1. tetragonal titanium zirconium oxide TiZrO4 [P-4m2, #115], titanium interstitial (Ti_i): ML-r2SCAN with HSE06 band edges (remark: further charges may be stable) transition level above valence band (+1/0) 3.92 eV
2. rhombohedral lanthanum copper oxide LaCuO2 [R-3m, #166], gallium at the oxygen position (Ga_O): ML-r2SCAN with HSE06 band edges (remark: further charges may be stable) transition level above valence band (+1/0) 1.78 eV
3. triclinic Al7Ga24SbN32 [P1, #1], carbon at the nitrogen position (C_N): ML-HSE (remark: further charges may be stable) transition level above valence band (+1/0) 0.01 eV
4. monoclinic barium calcium telluride BaCa5Te6 [C2/m, #12], tin at the tellurium position (Sn_Te): ML-HSE (remark: further charges may be stable) transition level above valence band (+1/0) 0.75 eV